Within ML-r2SCAN+rVV10, orthorhombic Bi3F9IrO6Sb3 in Pnma, No. 62 is found to have a conduction-band effective mass of 0.89 m0.
a rhombohedral nickel(II) sulfide (02-21) contact to 6H silicon carbide (0001)B was studied in ML-r2SCAN+rVV10 with HSE06 band edges (remark: this method failed a lab check), where its electron injection barrier equals 1.39 eV.
rhombohedral NiO3Pt in R3c, No. 161 was studied in ML-r²SCAN, where its static k value equals 13.3.
Within an ML model of a calculation of effective masses (r2SCAN on HSE06's structure, without spin-orbit coupling), tetragonal In2O6Sr3 in I4/mmm, No. 139 is found to have a direction-averaged hole mass of 1.01 m0.
Within ML-r2SCAN+rVV10, cadmium(0001) on lanthanum indate (100) (orthorhombic perovskite structure) (remark: this method failed a lab check) is found to have a reversible work per unit area to separate the interface into two free surfaces of 0.80 J m⁻².
Within ML-HSE06, P on In's site in InAl7N8 in Cm (remark: further charges may be stable) is found to have a (+/0) level relative to the valence band maximum of 3.57 eV.
Within ML-r2SCAN with HSE06's shift, amorphous W41Hf28Si20Zr11 oxynitride with 49% N (remark: a learned potential made the glass; this method failed a lab check) is found to have an estimated optical gap E_opt from Tauc extrapolation of 3.15 eV.
MnTiVTe4 in Cm was studied in ML-r²SCAN, where its K_0 equals 47.4 GPa.
RbLuMg6Se2S6 in R-3m (temperature: 300) was studied in ML-r²SCAN, where its directionally averaged lattice thermal conductivity κ_l at 300 K for a monoisotopic composition (Peierls–Boltzmann equation, r2SCAN) equals 7.9 W m-1 K-1.
Cmc21 Si2N2O(100) on P42/mbc SeO2(100) was studied in ML-r2SCAN+rVV10 with HSE06 band edges, where its E_v(Si2N2O) - E_v(SeO2) equals -0.09 eV.
Within ML-HSE06 on a learned potential's paths, Y vacancy hopping in orthorhombic NbO14Sm3TaY3 in P212121, No. 19 (ion charge: 2, path: the easiest) is found to have an E_mig of 2.47 eV.
SbPt6Cu in P4/mmm was studied in ML-r²SCAN, where its formation energy from the elements equals -0.15 eV per atom.
Within ML-r2SCAN with HSE06 band edges, interstitial H in BaSr2Ti6Zn3N12 in P2/c (in the growth that favours it most) (remark: further charges may be stable) is found to have a formation energy for E_F in the middle of the band gap of 0.43 eV.
Within ML-r²SCAN, CdRh in contact with a-Al2O3 (remark: a learned potential made the glass; this method failed a lab check) is found to have an effective work function of 4.05 eV.
tetragonal AlMn24NbNd2Pt5 in P-4m2, No. 115 was studied in ML-r²SCAN, where its K_0 equals 92 GPa.
amorphous Si71Co29 oxide was studied in ML-r²SCAN (remark: a learned potential made the glass), where its static dielectric constant equals 5.07.